Estimates, from a fitted model

For each compound: ML-estimated thermal conductivity [W/mK]; ML-estimated Young's modulus [GPa]; ML-estimated formation enthalpy [eV per atom]; ML-estimated Debye characteristic temperature [K]; ML-estimated volume per atom V₀ [Å³]
InSe3Si 1.32 44 -0.59 200 25.1
As4HHoO12 3.35 90 -1.8 380 12.67
BiGeLi 12.5 45 -0.23 180 23.6
Bi2Br6F3Rb3 0.306 23 -1.7 140 30.3
Pb2Pt12Sb12Ti8Zr9 3.21 150 -1.0 270 20.2
Ge2Hf5O14 4.77 240 -3.3 480 10.72
FeMg2Ta 11.9 120 0.02 310 17.53
FeSbSm 3.47 100 -0.72 260 22.1
HfI6K2 0.55 16 -1.4 110 41.1
As3Cs5Sn (P21/c, no. 14) 0.52 17 -0.57 110 41.0
Ag5KTe3 0.210 30 -0.33 140 26.1
AlLuPt 19.4 110 -1.2 220 18.57
GeO2Pb 2.68 70 -1.4 240 16.56
BaGa2GeTe6 0.64 36 -0.67 170 33.2
O23Ru8 9.2 180 -0.8 480 11.25
Fd-3m Y2Zr2O7 2.18 230 -3.8 580 13.09
BaCdO3 1.85 90 -1.8 290 15.53
Mg2SnSe4 1.33 58 -1.0 240 25.0
Cu3NbO3.79Se0.21 1.37 71 -1.5 300 12.88
GaI4NaO12 1.09 48 -0.74 250 14.88
Co3NbP5V3 6.1 300 -0.8 540 12.45
Bi2Br6Cl3Rb3 0.267 19 -1.4 140 35.3
Dy1.97Ni0.03O3 7.0 170 -3.9 390 14.94
Zn0.65Be0.35Se 5.7 90 -0.9 310 20.6
MoRh2S6 9.7 140 -0.62 380 16.37
Dy3S7Ta (Fm-3m, no. 225) 0.86 100 -1.9 290 20.7
MgO2 14.5 230 -2.1 820 9.47
Cu2PrY2 8.6 37 -0.22 180 24.8
AlCrSi2 17.8 240 -0.25 630 13.56
Re3P7 17.6 340 -0.47 560 14.59
LiY0.98Lu0.02F4 5.5 90 -4.1 430 11.93
AuInTm 17.4 120 -0.79 220 21.7